These calculated values have been blurred a little, so none is exact.

For the metastable transition level above valence band (+2/+1) of W on In's site next to interstitial O in InGaZnO4 (P2/m, an ordered alloy), approximate HSE06 yields 1.2 eV.
For the shift of the band offsets (GaAs less Ge) of silicon occupying the germanium site at the interface of GaAs grown on (110)-oriented germanium (1.46×10¹⁴ atoms/cm²), approximate HSE06 yields about -0.01 eV.
Based on approximate HSE06, the migration barrier (along [0 1 0]) for Cl hopping between interstitial positions in alumina (C2/m, θ-phase, q = +1) is estimated at 0.49 eV.
Result for Co₂FeSi(110) on cobalt aluminate (110) (remark: this method failed a lab check: a barrier's change between two metals on one substrate), approximate r²SCAN+rVV10 with HSE06 band edges level, hole barrier: about 2.1 eV.
Entry for a pair made of an Al-for-Y substitution and a Si-for-Y substitution in cubic yttrium oxide: approximate r²SCAN binding energy (positive if they attract) (Al_Y(0) + Si_Y(-1) → Al_Y–Si_Y(-1)) = 0.96 eV.
The shift of the electron barrier that approximate r²SCAN (VASP, relaxed) assigns to Al_Ge at the a-Ni₀.₅₀Ge₀.₅₀/Ge contact (sample 3, plane 1, site 4, neighbours: 2 Ni, 2 Ge) is 0.29 eV.
In the case of iron(II) fluoride (110) on top of silica(100) [P4₁2₁2], the work of separation from approximate r²SCAN+rVV10 is 2.1 J/m².
In approximate r²SCAN, the vacancy formation energy associated with V_Ni-mediated Ag_Ni diffusion in nickel (Fm-3m, fcc) is 1.56 eV.
For a system consisting of the C-doped a-Ti₀.₅₀(Si,Ge)0.50/Si₀.₅Ge₀.₅ junction (dopant in place of Ge at film site 1, adjacent to 3 Ti and 3 Ge, sample 2), the approximate HSE06 + spin-orbit coupling segregation energy from the bulk is -0.15 eV.
Using approximate HSE06, we find that the energy relative to the main interface site (in place of As, in the third atomic layer of GaAs) for C_As or C_P at the In₀.₅Ga₀.₅P/GaAs(001) interface (1.56×10¹⁴ atoms/cm²) is about 0.01 eV.
In the approximate HSE06 + spin-orbit coupling description of AlAs0.6875P0.3125/In0.625Al0.375P on GaAs(110), the electron barrier from the first layer into the second is about -0.13 eV.
With the approximate HSE06 functional, the binding energy (positive if they attract) (between neutral defects) for F on N's site next to Mn on Ga's site in wurtzite GaN (P63mc) works out to about 2.2 eV.
Approximate r²SCAN puts the segregation energy per defect for a Σ17(530) grain boundary in Cu, second form, with S for its roomy atom at about -1.6 eV.
We consider N migration by the vacancy mechanism in WS2 (P63/mmc, bulk 2H, on S's site, paired with a vacancy of S, charge +1), for which the approximate HSE06 top of the highest hop in which the guest moves is about 4.1 eV.
We report the approximate r²SCAN+rVV10 with HSE06 band edges electron barrier from the lower sheet into the upper for an aluminum oxychloride/tin monosulfide heterobilayer as 1.35 eV.
The unrelaxed work of separation obtained with approximate r²SCAN+rVV10 for copper(100)/1L zirconium diselenide is 1.55 J/m².
For the migration barrier (in all three dimensions) for C hopping between interstitial positions in aluminum nitride (P6₃mc, wurtzite, q = -2) (remark: In r2SCAN a form with the displaced host atom further from the guest, or the host further rearranged, lies up to 0.1 eV below the lowest compact form), the approximate HSE06 value is about 2.0 eV.
Approximate r²SCAN+rVV10 with HSE06 band edges puts the conduction offset (film less substrate) for a lead sulfide (100)/strontium titanate (100) heterostructure at about -0.64 eV.
